F6K3Sc [No. 225]; ML-r2SCAN + SOC; conduction spin splitting: 0 meV
Ca2O6Rb3Y [No. 12]; ML-r2SCAN + SOC; conduction spin splitting: 0 meV
Bi2S5Zn2 [No. 164]; ML-r2SCAN + SOC; conduction spin splitting: 0 meV
Ag2C2CeIrS3Sn [No. 12]; ML-r2SCAN + SOC; conduction spin splitting: 0 meV
Ge2Na2O7Ra2 [No. 164]; ML-r2SCAN + SOC; conduction spin splitting: 0 meV
Li2O4S [No. 70]; ML-r2SCAN + SOC; conduction spin splitting: 0 meV
Ag3KSe2 [No. 12]; ML-r2SCAN + SOC; conduction spin splitting: 0 meV
HHgK2Sb [No. 11]; ML-r2SCAN + SOC; conduction spin splitting: 0 meV
Li4N2Zn [No. 166]; ML-r2SCAN + SOC; conduction spin splitting: 0 meV
Se12Rb18N6S [C2/c]; ML-r2SCAN + SOC; conduction spin splitting: 0 meV
F3HgK [No. 221]; ML-r2SCAN + SOC; conduction spin splitting: 0 meV
CdF15In3IrLi4 [No. 6]; ML-r2SCAN + SOC; conduction spin splitting: 0 meV
Cl8CsIn2Tl [No. 31]; ML-r2SCAN + SOC; conduction spin splitting: 15 meV
ordered Sc2Se0.5S2.5 [No. 150]; ML-r2SCAN + SOC; conduction spin splitting: 0 meV
Fr2MnH5 [I4mm]; ML-r2SCAN + SOC; conduction spin splitting: 1 meV
S5Sb2Si [No. 2]; ML-r2SCAN + SOC; conduction spin splitting: 0 meV